A fitted model's guesses

## Gd2O2Se [P-3m1]
ML-r²SCAN results
F_vib(50 K): 43.8 meV per atom

## MgZrMn2Ge2 [I-42d]
ML-r²SCAN results
F_vib(50 K): 32.9 meV per atom

## O6PbPtSr3 [No. 167]
ML-r²SCAN results
F_vib(50 K): 48.5 meV per atom

## MgFeRhO4 [Imma]
ML-r2SCAN+U results
F_vib(50 K): 72.2 meV per atom

## Sr3AlAs3 [Cmce]
ML-r2SCAN+rVV10 results
F_vib(50 K): 26.5 meV per atom

## Na2WO4 [C2/c]
ML-r²SCAN results
F_vib(50 K): 64.3 meV per atom

## As2Ba3Sb4Sr3 [No. 150]
ML-r2SCAN+rVV10 results
F_vib(50 K): 16.8 meV per atom

## F7SrTa2 [No. 15]
ML-r²SCAN results
F_vib(50 K): 47.1 meV per atom

## Ga2S6Ti7 [No. 12]
ML-r²SCAN results
F_vib(50 K): 45.3 meV per atom

## Ba2PTaO6 [P63/mmc]
ML-r2SCAN+U results
F_vib(50 K): 62.3 meV per atom

## GdH15Mg12Sr [No. 159]
ML-r²SCAN results
F_vib(50 K): 107.1 meV per atom

## CeO16ThTi6 [No. 8]
ML-r2SCAN+U results
F_vib(50 K): 68.0 meV per atom

## KAsO2 [R-3m]
ML-r2SCAN+rVV10 results
F_vib(50 K): 53.1 meV per atom

## F6LiRh [No. 148]
ML-r²SCAN results
F_vib(50 K): 56.5 meV per atom

## RaMoO3 [C2221]
ML-r2SCAN+U results
F_vib(50 K): 53.6 meV per atom

## SrGa4Sb2O12 [I4/m]
ML-r²SCAN results
F_vib(50 K): 71.6 meV per atom

## AsBePSn [No. 160]
ML-r2SCAN+rVV10 results
F_vib(50 K): 49.7 meV per atom

## Cd2V2O7 [C2/m]
ML-r²SCAN results
F_vib(50 K): 66.9 meV per atom

## dipotassium monosulfide (K2S) [No. 166]
ML-r2SCAN+rVV10 results
F_vib(50 K): 23.4 meV per atom

## Cu2In2O5 [No. 33]
ML-r²SCAN results
F_vib(50 K): 60.4 meV per atom

## CoCr4Se8Sn [No. 216]
ML-r²SCAN results
F_vib(50 K): 30.8 meV per atom

## TaTi2NbP2O14 [P-1]
ML-r²SCAN results
F_vib(50 K): 85.1 meV per atom

## Mg9N2Sn3 [No. 164]
ML-r²SCAN results
F_vib(50 K): 42.1 meV per atom

## Sr2Bi7Sb2Te10Mo7 [Pbca]
ML-r²SCAN results
F_vib(50 K): 21.4 meV per atom

## Ca6NbO8 [No. 225]
ML-r²SCAN results
F_vib(50 K): 56.7 meV per atom

## AsSSc [No. 62]
ML-r²SCAN results
F_vib(50 K): 37.5 meV per atom

## F6KRb2Sb [No. 14]
ML-r²SCAN results
F_vib(50 K): 30.8 meV per atom

## Al3CrO8Zn2 [No. 166]
ML-r2SCAN+U results
F_vib(50 K): 82.4 meV per atom

## LaSmSb2Pd2O12 [R3m]
ML-r2SCAN+U results
F_vib(50 K): 69.7 meV per atom

## Au2F12KLi [No. 65]
ML-r²SCAN results
F_vib(50 K): 53.1 meV per atom

## Ac3CuGa2 [R-3m]
ML-r²SCAN results
F_vib(50 K): 13.6 meV per atom

## Cu2S3SeSiZn [No. 8]
ML-r²SCAN results
F_vib(50 K): 40.6 meV per atom